To the reader: each result here is what a machine-learned model estimates the named functional would give, not a calculation or measurement. Some random noise has been added.

For Cl on O's site next to Pt on La's site in hexagonal La2O3 (P-3m1), the estimated HSE06 hybrid DFT binding energy (positive if they attract) (between neutral defects) is about 1.06 eV.
The table lists the estimated r2SCAN meta-GGA minimum segregation energy (interface minus semiconductor interior, at the most favourable site) for a substitutional Bi atom sitting between the CaGe₂ (CaSi2 type) film and the Si(111) surface (remark: an idealized interface) as -1.3 eV.
In estimated r2SCAN meta-GGA, the interfacial dopant segregation energy associated with a substitutional P atom located at the Si(100)/Ca boundary (remark: an idealized interface) is -2.08 eV.
Within the estimated r2SCAN meta-GGA approximation, the dopant segregation energy for substitutional Ga on the Si site at the plane of contact between Mo and Si(110) (remark: an idealized interface) takes the value -0.8 eV.
Entry for the Zn–W complex (Znᵢ–Wᵢ) in GaAs: estimated HSE06 hybrid DFT binding energy (positive if they attract) (between neutral defects) = 0.77 eV.
The binding energy (positive if they attract) (between neutral defects) for vanadium on Mg's site next to interstitial N in MgO (Fm-3m), according to estimated HSE06 hybrid DFT, is 4.7 eV.
